Estimated by a model fitted to DFT

[estimated HSE06] wurtzite AlN, Be replacing an Al atom next to interstitial Cl: binding energy when E_F lies at the conduction band's bottom = 0.19 eV